Neither calculated nor measured, every value below is a machine-learned model's estimate of what the named method would find. Some random noise has been added.

At the ML-predicted DFT-HSE06 level, the E$_b$ (neutral pair from neutral constituents, positive means attraction) for a complex of a platinum interstitial and a sodium interstitial (Pt$_{\mathrm{i}}$–Na$_{\mathrm{i}}$) in tetragonal germanium oxide is about 0.60 eV.
In ML-predicted DFT-HSE06, the binding energy E<sub>b</sub> for neutral defects (positive if bound) associated with a rhenium–aluminum defect pair (Re<sub>Zr</sub>–Al<sub>i</sub>) in zircon (ZrSiO<sub>4</sub>) is 5.5 eV.
Property: binding energy for neutral pair from neutral constituents (energy released on pairing); system: a complex of substitutional bismuth on the lanthanum site and an iron interstitial defect in A-La2O3; ML-predicted DFT-HSE06 value: 1.6 eV.
For the E_b (neutral defects, > 0 is attractive) of a defect pair of substitutional As on the O site and substitutional F on the O site in rutile stannic oxide, ML-predicted DFT-HSE06 yields 1.5 eV.
Based on ML-predicted DFT-HSE06, the pair binding energy for neutral defects (energy cost of separating the pair) for the Br_{P}–Mo_{i} pair in 3C-gallium phosphide is estimated at about 0.8 eV.
Entry for a vacancy of Ge next to Li on Ge's site in rutile GeO2 (P42/mnm): ML-predicted DFT-HSE06 pairing energy (> 0 is attractive) for neutral defects = -1.27 eV.
In the ML-predicted DFT-HSE06 description of ML WS2 with As at a site normally held by S sitting right next to one H atom in place of a host S atom, the neutral-pair binding energy (positive when the pair is more stable than its separate neutral parts) is 1.5 eV.
For reference, the ML-predicted DFT-HSE06 complex binding energy for neutral defects (positive if bound) for antimony on a lattice site adjacent to manganese on a lattice site in cubic C (#227) is 4.9 eV.
The ML-predicted DFT-HSE06 result for the E$_b$ (energy released on pairing) for neutral defects of the lithium–chlorine complex (Li$_{\mathrm{Ga}}$–Cl$_{\mathrm{N}}$) in wurtzite GaN is about 5.3 eV.
The ML-predicted DFT-HSE06 result for the binding energy E_b (> 0 is attractive) for neutral defects of the (V_Ti–Ca_Ti) defect complex in anatase titanium dioxide is -0.3 eV.
The ML-predicted DFT-HSE06 data give the complex binding energy for neutral defects (energy released on pairing) for Sn on Ge's site next to interstitial O in alpha-quartz GeO2 (P3121) as about 0.0 eV.
The ML-predicted DFT-HSE06 result for the pairwise binding energy of one Na atom adsorbed on the sheet paired with Sb on the W sublattice at nearest-neighbour distance in ML WSe2 (remark: all defects neutral) is 2.0 eV.
The ML-predicted DFT-HSE06 prediction for the complex binding energy for neutral defects (positive if bound) of a substitutional hydrogen impurity next to a substitutional bromine impurity in cubic diamond (C) is about 10.14 eV.
